Formula	Symmetry	Theory	Remark	Minimal lattice thermal conductivity (k_min) [W m⁻¹ K⁻¹]
Cr3Pd13	Amm2	ML-r2SCAN	probably metallic, and in good metals electrons carry most of the heat	0.85